A fitted model's guesses for materials that may not exist (not calculations)

Calculations on Ga on the Hf site (Ga$_\text{Hf}$) in tetragonal HfZn$_4$Lu$_2$O$_4$S$_5$ (space group I$\bar{4}$m2, #119) with ML-DD-RSH-CAM (remark: further charges may be stable) yield an E(+/0) - E$_{VBM}$ of 0.7 eV.
Calculations on monoclinic gadolinium silver cobalt oxide Gd$_8$AgCo$_7$O$_{24}$ (space group P2$_1$/c, #14) with ML-r²SCAN yield a B$_0$ of 192 GPa.
With ML-r²SCAN, we obtain for trigonal ZrIn$_6$Zn$_2$ intermetallic (space group P$\bar{3}$m1, #164) a free-carrier plasma frequency of 5.0 eV.
With ML-r²SCAN, we obtain for the HfO$_2$/Ag$_3$Al interface (remark: a learned potential made the glass; this method failed a lab check) an eWF of 3.8 eV.
Calculations on monolayer MoSi2N4 on Re(10-10) with ML-r2SCAN+rVV10 with HSE06 band edges (remark: this method failed a lab check) yield a barrier height Φ$_{Bn}$ of 0.2 eV.
With ML-PBEsol+U, we obtain for monoclinic SnCrLaSrO$_6$ (space group Pc, #7) a high-frequency relative permittivity of 5.1.
Calculations on crystalline AgCd on amorphous ZrO2 with 4.5 O/nm² between them with ML-r²SCAN (remark: a learned potential made the glass; this method failed a lab check) yield an eWF of 5.3 eV.
With ML-r²SCAN, we obtain for a neutral O vacancy defect (v$_\text{O}$) in orthorhombic titanium plutonium oxide TiPuO$_4$ (space group Cmmm, #65) (O-rich regime) a ΔE$_f$ of 4.7 eV.
Calculations on tetragonal magnesium silicon arsenide (space group I$\bar{4}$2d, #122) with ML-r2SCAN+rVV10 yield a lattice contribution to the thermal conductivity at 300 K (directional average, single isotope per element, r2SCAN + BTE) of 20 W m⁻¹ K⁻¹.
Calculations on a (11$\bar{2}$0)-oriented surface of rhombohedral zinc beryllium thorium oxide ZnBeThO$_4$ (space group R$\bar{3}$, #148) with ML-r²SCAN yield an ionization energy of 6.0 eV.
With ML-r²SCAN, we obtain for trigonal magnesium zirconium tin oxide Mg$_3$ZrSn$_2$O$_9$ (space group P$\bar{3}$m1, #164) (remark: without LO-TO splitting) an ω$_{max}$(Γ) of 771 cm⁻¹.
Calculations on a (11$\bar{1}$)-oriented surface of monoclinic La$_6$Ru$_3$Au intermetallic (space group P2$_1$/m, #11) with ML-r²SCAN yield an electron work function of 2.7 eV.